La<sub>4</sub>Ti<sub>3</sub>O<sub>12</sub>(0001)/BaZnO<sub>2</sub>(01-12) heterointerface / ML-r2SCAN+rVV10 with HSE06 band edges / conduction band offset E<sub>c</sub>(La<sub>4</sub>Ti<sub>3</sub>O<sub>12</sub>) − E<sub>c</sub>(BaZnO<sub>2</sub>) -0.10 eV
P4/mmm K2PdCl4(001) on P21 HfZrO4(001) [ferroelectric hafnia (100)] / ML-r2SCAN+rVV10 with HSE06 band edges / conduction band offset E<sub>c</sub>(K<sub>2</sub>PdCl<sub>4</sub>) − E<sub>c</sub>(HfZrO<sub>4</sub>) 0.26 eV